According to ML-r2SCAN+rVV10, As1 P1 Sb2 [R3m, no. 160] has a mean atomic volume of 25.7 A^3/atom.
According to ML-r²SCAN, Y3Co7B2 [P63/mmc] has a mean atomic volume of 13.2 A^3/atom.
At the ML-r²SCAN level, Ca2CoIn8 [P4/mmm] shows a mean atomic volume of 23.8 A^3/atom.
According to ML-r²SCAN, Ge1 Nd1 Pd2 [Pnma, no. 62] has a mean atomic volume of 19.2 A^3/atom.
According to ML-r²SCAN, Al2 Ba1 Cr2 Mg2 O12 [I41/amd, no. 141] has a mean atomic volume of 12.0 A^3/atom.
According to ML-r²SCAN, ordered PdSe0.5S0.5 [P-4m2, no. 115] has a mean atomic volume of 20.1 A^3/atom.
At the ML-r²SCAN level, Se1 Si1 [Fm-3m, no. 225] shows a mean atomic volume of 19.9 A^3/atom.
According to ML-r²SCAN, Li2ZnAl [F-43m] has a mean atomic volume of 14.5 A^3/atom.
According to ML-r2SCAN+rVV10, Br3 H1 O8 [P21/c, no. 14] has a mean atomic volume of 14.3 A^3/atom.
At the ML-r²SCAN level, Fe2 Ni6 Ti1 [C2/m, no. 12] shows a mean atomic volume of 11.3 A^3/atom.
At the ML-r²SCAN level, Cu2 Rh1 Zn4 [Cmmm, no. 65] shows a mean atomic volume of 13.8 A^3/atom.
At the ML-r²SCAN level, Ga4 O3 Sr2 Zn1 [P-4m2, no. 115] shows a mean atomic volume of 16.6 A^3/atom.